These calculated values have been blurred a little, so none is exact

When the +4 state of interstitial Ge in wurtzite GaN is calculated with approximate HSE06 (remark: In r2SCAN a form with the displaced host atom further from the guest, or the host further rearranged, lies up to 0.5 eV below the lowest compact form), the migration barrier (within the (0 0 1) plane) is 1.94 eV.

We ran approximate HSE06 on the first-neighbour pair formed by substitutional Ti on the Hf site and N occupying one O site in monoclinic HfO2 (remark: the host may rearrange around N_O–Ti_Hf(+5); N_O(+5) may not be converged) and found that its stabilization energy of the pair in N_O(+5) + Ti_Hf(0) → N_O–Ti_Hf(+5) is 0.72 eV.

We ran approximate HSE06 on a Zr_Al substitution beside carbon at an aluminum site in α-Al2O3 and found that its energy lowering upon pairing, C_Al(+1) + Zr_Al(+1) → C_Al–Zr_Al(+2) is 0.67 eV.

When the N_O-Ta_Sn complex in rutile SnO2 (space group P42/mnm) is calculated with approximate HSE06 (remark: N_O–Ta_Sn(+6) may not be converged; the host may rearrange around N_O–Ta_Sn(+6)), the transition level above valence band (+6/+1) is -0.1 eV.

When the O_N-V_N complex in BN (space group F-43m) is calculated with approximate HSE06 (remark: O_N–v_N can rearrange into a lower defect; at or just beyond a band edge in HSE06), the (+3/+2) level measured from the valence band maximum is 0.24 eV.

When Cl occupying one O site and Al at a site normally held by Ga side by side in monoclinic Ga2O3 is calculated with approximate HSE06, the E_B (neutral) is 0.37 eV.

When the Se_Si substitutional defect adjacent to Se occupying one Si site in diamond cubic Si (space group Fd-3m) is calculated with approximate HSE06, the pair binding energy at total charge +2 is 1.75 eV.

We ran approximate HSE06 on P on Ge's site next to a vacancy of O in quartz-type GeO2 (remark: P_Ge–v_O(0) is lower with its parts further apart) and found that its 0/-1 thermodynamic level (from VBM) is 4.97 eV.

We ran approximate r2SCAN on Hf_int in charge state +4 in ZrO2 (monoclinic) and found that its kinetic barrier to long-range diffusion (along [1 0 0]) is 2.16 eV.

When an Ag_Zn substitution in zinc-blende ZnS (space group F-43m) is calculated with approximate HSE06, the energy of the 0/-1 transition below the conduction band bottom is 2.65 eV.

We ran approximate HSE06 on Ti on Hf's site next to Y on Zr's site in HfZrO4 (space group Pc) (an ordered alloy) (remark: the host may rearrange around Ti_Hf–Y_Zr(+1)) and found that its depth of the +1/0 level below the CBM is 5.71 eV.

When Sn(i) in the +2 charge state in Ge (diamond-cubic) is calculated with approximate r2SCAN, the migration barrier (in all three dimensions) is 1.16 eV.

We ran approximate HSE06 on the Be-on-Si substitution next to the F interstitial in 4H-SiC (space group P63mc) (remark: Be_Si–F_i can rearrange into a lower defect) and found that its binding energy (attraction positive) for Be_Si(-1) + F_i(+1) → Be_Si–F_i(0) is 2.58 eV.

When the K interstitial in the +1 charge state in SiGe (space group F-43m) (ordered zinc-blende) is calculated with approximate r2SCAN, the kinetic barrier to long-range diffusion (in all three dimensions) is 1.28 eV.

When the +1 state of diffusing P interstitials in α-quartz SiO2 is calculated with approximate r2SCAN (remark: The lowest form's or the saddle's largest moves, in the smaller cell and then in HSE06, add up to over 0.8 Å, so HSE06's value is less sure), the diffusion barrier (along [0 0 1]) is 1.22 eV.

We ran approximate HSE06 on Ti occupying one Al site adjacent to Ge substituting for Al in wurtzite AlN and found that its binding energy of the +1 complex is -0.47 eV.

We ran approximate HSE06 on the first-neighbour pair formed by F at a site normally held by O and a single F atom replacing O in Si2N2O (space group Cmc21) and found that its Fermi-level-dependent binding energy at the conduction band's bottom is -0.58 eV.

We ran approximate HSE06 on a vacant O site beside Hf at an In site in crystalline InGaZnO4, with Ga and Zn ordered in rows and found that its +3/+1 charge-state transition energy above the VBM is 2.75 eV.

When interstitial Fe in the +3 charge state in La2O3 (space group P-3m1) (hexagonal, unpaired electrons: 5) is calculated with approximate r2SCAN (remark: The lowest form's or the saddle's largest moves, in the smaller cell and then in HSE06, add up to over 0.8 Å, so HSE06's value is less sure), the migration energy (within the (0 0 1) plane) is 0.94 eV.

When F substituting for O paired with a H interstitial in hafnon, HfSiO4 is calculated with approximate HSE06 (remark: the host may rearrange around F_O–H_i(-2); the host may rearrange around F_O(-1)), the binding energy for F_O(-1) + H_i(-1) → F_O–H_i(-2) is -0.3 eV.